Surrogate-model predictions

formula & method & remark & work of separation (WoS) [J/m2] \\
\hline
TiAl$_3$ (112) (I4/mmm) on top of Li (100) (Im-3m) & ML-predicted r2SCAN+rVV10 & - & 1.52 \\
P6/mmm YSi2(11-20) on P63/mmc Ti2GaN(0001) & ML-predicted r2SCAN+rVV10 & - & 3.28 \\
Pnma BaI2(101) on P-3m1 SrZn2As2(10-11) & ML-predicted r2SCAN+rVV10 & - & 0.28 \\
P6322 Ni3N(10-11) on P42/mnm CrO2(100) & ML-predicted r2SCAN+rVV10 & - & 2.5 \\
Fm-3m Pd(111) on P-4m2 AlGaAs2(100) [zincblende (110)] & ML-predicted r2SCAN+rVV10 & this method failed a lab check: work of separation & 2.5 \\
RhTe (10-10) (P6$_3$/mmc) on top of Nd (0001) (P6$_3$/mmc) & ML-predicted r2SCAN+rVV10 & - & 2.51 \\
LiC (011) (Immm) on top of ZnAl$_2$S$_4$ (100) (Fd-3m) & ML-predicted r2SCAN+rVV10 & - & 0.42 \\
SmRh (110) (Pm-3m) on top of IrGe (101) (Pnma) & ML-predicted r2SCAN+rVV10 & - & 3.02 \\